Estimates, from a fitted model

# ML-estimated band gap E_g [eV]; ML-estimated formation enthalpy [eV atom⁻¹]
Cs₀.₆K₀.₄LaCdTe₃: 2.00 -1.3
Li₃CN₂ [P2₁/c, No. 14]: 4.47 -0.69
LiGeInS₄: 3.23 -0.8
KH₀.₃Li₀.₇C₄O₄F₂: 3.80 -1.4
Sr₂BO₄: 5.29 -3.1
K₃Cr(OH)₆: 3.18 -1.5
Al₀.₃₉In₀.₆₁As₀.₇₅Sb₀.₂₅: 0.99 -0.34
NiCl0.4F1.6: 5.03 -2.0
Cu₁.₇Ag₀.₃O: 2.15 -0.55
Sm(AgS)₃: 1.77 -0.9
LiGa0.41In0.59Se2 [I-42d]: 2.76 -1.0
TiSiRu1.95Fe0.05: 0.23 -0.9
Li₂MgSn₃Se₈: 1.44 -0.79
Rb₃Sn₂P₃S₈: 2.40 -0.74
Li₀.₉₄Na₀.₀₆SbTe₂: 0.30 -0.51
Lu₀.₉₅Eu₀.₀₅NO₄ [I4₁/amd, No. 141]: 4.47 -1.8